| compound | space group | theory | estimated energy band gap [eV] |
|---|---|---|---|
| Ce3CoAlS7 | P63 | ML-HSE06 | 2.14 |